Calculated results with some random noise added

* wurtzite AlN, H_i defect directly beside one Mg atom in place of a host Al atom: approximate HSE06 binding energy for Mg_Al(-1) + H_i(+1) → Mg_Al–H_i(0) 1.01 eV
* HfZrO4 [Pc], complex of substitutional La on the Zr sublattice and Y in place of one Hf atom, an ordered alloy: approximate HSE06 fixed-charge binding energy (q = 0) 0.77 eV
* wurtzite GaN [P63mc], Mg on the Ga sublattice next to C occupying one N site: approximate HSE06 ε(+4/+2) above the valence band maximum 0.75 eV
* cubic BN, N vacancy: approximate HSE06 (remark: v_N can rearrange into a lower defect) energy of the +1/0 transition below the conduction band bottom 1.64 eV
* alpha-quartz SiO2, O interstitial beside an O atom at an interstitial site: approximate HSE06 (+1/0) level measured from the valence band maximum 1.2 eV
* alpha-Al2O3, V_O vacancy beside a Ca atom occupying an Al site: approximate HSE06 neutral complex dissociation energy 4.79 eV
* wurtzite ZnO, In on Zn's site next to Sn on Zn's site: approximate HSE06 +3/+2 transition level relative to the CBM (downward) 0.71 eV
* zinc-blende ZnTe, nitrogen substituting for tellurium paired with a zinc vacancy: approximate HSE06 (remark: N_Te–v_Zn can rearrange into a lower defect) -2/-3 thermodynamic level below the CBM 0.77 eV
* bixbyite In2O3, Fe_In-V_In pair in the -3 charge state, unpaired electrons: 5: approximate r2SCAN hopping barrier for long-range diffusion (in all three dimensions) 1.97 eV
* monoclinic HfO2, complex of lutetium in place of one hafnium atom and a tungsten atom occupying a hafnium site: approximate HSE06 fixed-charge binding energy for Lu_Hf(-1) + W_Hf(-1) → Lu_Hf–W_Hf(-2) 0.21 eV
* β-Ga2O3, Be on Ga moving with a neighbouring V_Ga [-4]: approximate HSE06 (remark: The guest and the vacancy have formal charges of one sign, so they may repel, and be kept together only by the definition) energy barrier for diffusion (excluding formation) (along [0 0 1]) 2.14 eV
* diamond (C), Be_C-Be_C complex: approximate HSE06 energy of the -1/-2 transition above the valence band top 1.6 eV
* zinc-blende GaAs [F-43m], 1NN complex of Te substituting for As with an interstitial H atom: approximate HSE06 binding energy evaluated at the valence band's top -0.24 eV
* 4H-SiC, O_i interstitial beside O substituting for C: approximate HSE06 binding energy when E_F lies at the conduction band's bottom 3.68 eV
* β-Si3N4 [P63/m], P_Si-Si_N complex: approximate HSE06 (remark: some electrons of P_Si–Si_N(-4) may be the host's own; P_Si–Si_N(-4) may not be converged; P_Si–Si_N can rearrange into a lower defect; the host may rearrange around P_Si–Si_N(-4); some electrons of P_Si(-3) may be the host's own) binding energy with the Fermi level at the conduction band's bottom 2.79 eV
* hexagonal La2O3, Y-on-La substitution directly beside the Si-on-La substitution: approximate HSE06 fixed-charge binding energy for Si_La(+1) + Y_La(0) → Si_La–Y_La(+1) 0.13 eV
* NiSi2, vacancy-mediated Ru_Ni (V_Ni partner), fluorite-type: approximate r2SCAN (remark: The final single points moved r2SCAN's barrier by +0.33 eV, so it depends on the k-points, or on which electronic state a run finds; In r2SCAN the search met a form with two or more host atoms on other elements' sites, 2.3 eV under the path's top; The r2SCAN search in 96 sites also met a path whose top is at only about 3.0 eV) migration barrier (in all three dimensions) 3.57 eV
* litharge-type SnO, N_O-Na_Sn pair: approximate HSE06 binding energy of the -2 complex -0.86 eV
* ZnS [F-43m], -2 state of substitutional Ca on the Zn sublattice diffusing with a Zn vacancy, zinc-blende: approximate HSE06 (remark: The r2SCAN search in 216 sites also met a path whose top is at only about 1.3 eV) migration barrier (in all three dimensions) 1.76 eV
* rock-salt MgO, Mg-site Zn with an adjacent Mg vacancy in charge state -2: approximate HSE06 (remark: 1 of the search's elastic bands or relaxations gave no result, which could hide a lower path) migration barrier (in all three dimensions) 1.99 eV
* NiSi [Pnma], Co_Ni–V_Ni complex, orthorhombic: approximate r2SCAN diffusion barrier (along [0 1 0]) 2.7 eV
* quartz-type GeO2, Mg on the Ge site: approximate HSE06 (remark: the host may rearrange around Mg_Ge(0)) transition level above valence band (0/-1) 2.55 eV
* Si, Fe interstitial, q = 0, diamond-cubic, unpaired electrons: 2: approximate r2SCAN migration barrier (in all three dimensions) 0.91 eV
* SiGe, ordered as zinc blende (the real alloy is random), first-neighbour pair formed by an empty Si lattice site and a single As atom replacing Si: approximate HSE06 (remark: As_Si–v_Si(+1) can rearrange into a lower defect) fixed-charge binding energy (q = +1) -0.25 eV
* zinc-blende InP, Be_In-P_In complex: approximate HSE06 fixed-charge binding energy for Be_In(-1) + P_In(0) → Be_In–P_In(-1) 0.39 eV
* bixbyite Y2O3, Ge on Y's site next to interstitial H: approximate HSE06 fixed-charge binding energy (q = 0) 1.05 eV
* fluorite CaF2, H atom at an interstitial site beside a H atom at an interstitial site: approximate HSE06 transition level above valence band (+2/0) 4.34 eV
* zircon-type HfSiO4, P at a Si site paired with Ti at a Hf site: approximate HSE06 E(+1/0) − E_VBM 3.4 eV
* C-type Sc2O3, N on O's site next to a vacancy of Sc: approximate HSE06 transition level above valence band (-3/-4) 3.73 eV
* rhombohedral LaAlO3 [R-3c], F at a site normally held by O with an empty Al lattice site as its nearest neighbour: approximate HSE06 (remark: the host may rearrange around F_O–v_Al(+2); the host may rearrange around v_Al(+1)) binding energy (positive if they attract) (F_O(+1) + v_Al(+1) → F_O–v_Al(+2)) 0.86 eV
* 2H-WSe2 [P63/mmc], vacancy of W next to interstitial H: approximate HSE06 defect-pair binding energy for v_W(-2) + H_i(0) → v_W–H_i(-2) 1.61 eV
* wurtzite BeO, B_Be-V_O pair: approximate HSE06 (remark: B_Be–v_O can rearrange into a lower defect) +3/+1 level, VBM-referenced 3.35 eV